Neural-network predictions for real and hypothetical materials.

ML-HSE06 + spin-orbit coupling predicts that the junction between Al0.4375In0.5625As and GaSb, strained to In0.1875Ga0.8125Sb (001) (remark: this method failed a lab check) has a valence band offset of In0.5625Al0.4375As with respect to GaSb of -0.62 eV.
ML-r2SCAN predicts that GaGeON (space group Pmc21) (remark: without LO-TO splitting) has a highest Γ-point phonon frequency of 754 cm⁻¹.